The numbers that follow are not calculations or measurements: all are machine-learned estimates of what the specified method would give. Some random noise has been added.

As for a zinc–silicon defect pair (Znᵢ–Si_{In}) in ZnGaInO₄ (P2/m, modeled as an ordered alloy), the binding energy of the complex (neutral defects, energy cost of separating the pair) with ML-estimated HSE comes out at 1.24 eV.
Applied to a Hf dopant on a Ga site adjacent to Cl at an interstitial site in beta-Ga2O3 (C2/m), ML-estimated HSE gives the binding energy of the complex (neutral pair from neutral constituents, positive if bound) as 3.2 eV.
[ML-estimated HSE] The Eb (neutral defects, energy cost of separating the pair) for the v_O–Agᵢ center in tetragonal SrTiO₃ (No. 140) is 1.9 eV.
Q: What is the ML-estimated HSE binding energy (positive if they attract) (between neutral defects) for substitutional As on the O site adjacent to substitutional vanadium on the Mg site in cubic MgO (Fm-3m, #225)? A: 5.3 eV.
Our ML-estimated HSE estimate of the binding energy (positive if they attract) (between neutral defects) for the As-Co pair (As_Sb–Co_i) in zinc-blende gallium antimonide is 0.24 eV.
Q: What is the ML-estimated HSE pairing energy (neutral defects, positive = bound) for interstitial C complexed with interstitial H in zinc-blende AlAs (F-43m)? A: 3.2 eV.
For the binding energy of the complex for neutral pair from neutral constituents (> 0 is attractive) for the (N_O + Co_i) complex in cuprite Cu2O, the ML-estimated HSE value is 1.9 eV.
Based on ML-estimated HSE, the binding energy (positive if they attract) (between neutral defects) for the Ag_W–La_W complex in 2H-WSe2 (P6_3/mmc, no. 194) is estimated at 0.5 eV.
System: a Cl interstitial neighboring a Pd interstitial in sinoite (Si₂N₂O); functional: ML-estimated HSE; binding energy Eb (neutral defects, > 0 is attractive): about 4.0 eV.
If you need the pairing energy (neutral pair from neutral constituents, > 0 is attractive) for a defect pair of a niobium-for-tin substitution and a zinc-for-tin substitution (Nb_{Sn}–Zn_{Sn}) in α-SnO (P4/nmm, No. 129), ML-estimated HSE gives 0.8 eV.
The E<sub>b</sub> (positive = bound) for neutral pair from neutral constituents for the Li–Ni complex (Li<sub>i</sub>–Ni<sub>Al</sub>) in 2H-AlN, according to ML-estimated HSE, is 1.9 eV.
